Learned estimates of DFT results for known or invented materials

Sb3Sc on an a-ZrO2 substrate by ML-DFT-r2SCAN (remark: a learned potential made the glass) → unrelaxed work of separation 1.75 J/m²
amorphous Al51Ge40Fe9 oxide by ML-r²SCAN+rVV10 (remark: a learned potential made the glass) → Young's modulus 110 GPa
amorphous Ge18Sb12Se57Te13 by ML-r²SCAN+rVV10 (remark: a learned potential made the glass) → density 4.68 g/cm³
W5Ir2C14 (Pmmn, #59) by ML-DFT-r2SCAN → shear modulus 248 GPa
ordered ZnGe0.5Si0.5N2 (I-4, #82), substitutional carbon impurity at the nitrogen site by ML-DD-RSH-CAM (remark: further charges may be stable) → transition level above valence band (0/-1) 2.13 eV
Hf4Ti2Ni3P9 (I4/mmm, #139) by ML-DFT-r2SCAN → estimated band gap 0.00 eV
ordered ZnSiAs0.5P1.5 (C2, #5), substitutional rhodium impurity at the arsenic site, in the growth that favours it most by ML-r²SCAN with HSE06 band edges (remark: further charges may be stable) → formation energy with Fermi level in mid gap 2.30 eV
Fe3As (Pm-3n), (110) surface by ML-DFT-r2SCAN → surface energy 1.41 J/m2
C6H6NNaO3S (P21/c, #14), substitutional fluorine impurity at the oxygen site by ML-r²SCAN+rVV10 with HSE06 band edges (remark: further charges may be stable) → transition level above valence band (0/-1) 2.61 eV
Rb3Ca2SbO6 (C2/m, #12) by ML-DFT-r2SCAN → static dielectric constant 10.6
a-P0.8Lu0.2O2.3–GaN interface by ML-r²SCAN with hybrid band edges (remark: a learned potential made the glass; this method failed a lab check) → electron barrier 4.57 eV
ordered Sc0.25Ga0.75N (Cm, #8), interstitial hydrogen by an ML model of the study of a defect (r²SCAN, against HSE06's band edges) (remark: further charges may be stable) → defect's formation energy in mid-gap, under the growth that favours it 0.85 eV